Rough figures, taken from calculations and perturbed at random

| formula | symmetry | system | functional | remark | result |
|---|---|---|---|---|---|
| β-Ga2O3 | C2/m | Li on Ga's site next to a vacancy of O | approximate HSE06 | - | binding energy (Li_Ga^2- + V_O^2+ ⇌ (Li_Ga–V_O)^0, positive if bound) 2.3 eV |
| 3C-SiC | F-43m | O on C's site next to a vacancy of C | approximate HSE06 | - | binding energy (neutral defects, positive if bound) 2.09 eV |
| sinoite (disilicon dinitride oxide) | - | C_N–C_N complex | approximate HSE06 | - | binding energy (neutral defects, positive if bound) 0.36 eV |
| HfZrO4 (hafnium zirconate) | Pc | F_O–C_O complex, alloy in an ordered configuration | approximate HSE06 | - | binding energy (neutral defects, positive if bound) 1.93 eV |
| cubic diamond (carbon) | - | Sn_C–Mg_C complex | approximate HSE06 | - | binding energy (Mg_C^2- + Sn_C^0 ⇌ (Mg_C–Sn_C)^2-, positive if bound) 0.68 eV |
| diamond cubic elemental silicon | Fd-3m | O_i–B_Si complex | approximate HSE06 | - | binding energy (B_Si^- + O_i^0 ⇌ (B_Si–O_i)^-, positive if bound) 0.3 eV |
| α-quartz silicon dioxide | P3221 | O_i–Sn_Si complex | approximate HSE06 | - | binding energy (Sn_Si^0 + O_i^+ ⇌ (Sn_Si–O_i)^+, positive if bound) 0.11 eV |
| wurtzite aluminium nitride | P63mc | Ca_Al–C_N complex | approximate HSE06 | - | binding energy (C_N^0 + Ca_Al^0 ⇌ (C_N–Ca_Al)^0, positive if bound) 1.02 eV |
| monoclinic hafnium dioxide | P21/c | V_O–Ca_Hf complex | approximate HSE06 | - | binding energy (Ca_Hf^2- + V_O^0 ⇌ (Ca_Hf–V_O)^2-, positive if bound) 0.26 eV |
| C-type scandium(III) oxide | - | Zr_Sc–Zr_Sc complex | approximate HSE06 | - | binding energy (Fermi level in the middle of the gap, positive if bound) -0.22 eV |
| zircon-type ZrSiO4 | - | Y_Zr–P_Si complex | approximate HSE06 | - | binding energy (P_Si^+ + Y_Zr^0 ⇌ (P_Si–Y_Zr)^+, positive if bound) 0.21 eV |
| bixbyite In2O3 | Ia-3 | Al on In's site next to Zr on In's site | approximate HSE06 | - | binding energy (neutral defects, positive if bound) 0.06 eV |
| alpha-Al2O3 | R-3c | C on Al's site next to F on O's site | approximate HSE06 | C_Al–F_O(-3) has rearranged away from the named sites; C_Al–F_O can rearrange into a lower defect; the host may rearrange around C_Al(-3) | binding energy (C_Al^3- + F_O^0 ⇌ (C_Al–F_O)^3-, positive if bound) 5.24 eV |
| cubic Y2O3 | Ia-3 | N on O's site next to a vacancy of Y | approximate HSE06 | the host may rearrange around v_Y(+2); a lower state of v_Y(+2) may be missing | binding energy (Fermi level at the host's own trapped hole's level, positive if bound) 3.24 eV |
| rutile (titania) | - | H_i–Ga_Ti complex | approximate HSE06 | sensitive to the host's soft mode | binding energy (Ga_Ti^- + H_i^0 ⇌ (Ga_Ti–H_i)^-, positive if bound) 0.06 eV |
| monoclinic ZrO2 | P21/c | N on O's site next to Nb on Zr's site | approximate HSE06 | - | binding energy (N_O^- + Nb_Zr^+ ⇌ (N_O–Nb_Zr)^0, positive if bound) 0.71 eV |
| 2H-molybdenum(IV) sulfide | P63/mmc | P_S–Cl_S complex | approximate HSE06 | - | binding energy (neutral defects, positive if bound) 1.18 eV |
| diamond-cubic Ge | Fd-3m | P on Ge's site next to Sn on Ge's site | approximate HSE06 | - | binding energy (neutral defects, positive if bound) 0.72 eV |
| InGaZnO4 (indium gallium zinc oxide) | P2/m | N_O–N_O complex, alloy in an ordered configuration | approximate HSE06 | - | binding energy (N_O^- + N_O^- ⇌ (N_O–N_O)^2-, positive if bound) -0.04 eV |
| B1 magnesia | - | Ti_Mg–F_O complex | approximate HSE06 | - | binding energy (neutral defects, positive if bound) -0.06 eV |
| wurtzite gallium(III) nitride | - | F_i–Zn_Ga complex | approximate HSE06 | Zn_Ga–F_i(+1) can rearrange into a lower defect; Zn_Ga–F_i can rearrange into a lower defect; F_i can rearrange into a lower defect | binding energy (Fermi level at the valence band maximum, positive if bound) 0.57 eV |
| antiferrodistortive strontium titanium oxide | - | H_i–Na_Sr complex | approximate HSE06 | sensitive to the host's soft mode; the perfect host can distort, which the reference lacks | binding energy (Fermi level at the conduction band minimum, positive if bound) -0.06 eV |
| zinc-blende indium(III) phosphide | F-43m | P_In–Cd_In complex | approximate HSE06 | - | binding energy (Fermi level in the middle of the gap, positive if bound) 0.86 eV |
| beta-trisilicon tetranitride | P63/m | C_Si–C_Si complex | approximate HSE06 | C_Si–C_Si(-4) may not be converged | binding energy (C_Si^2- + C_Si^2- ⇌ (C_Si–C_Si)^4-, positive if bound) 1.16 eV |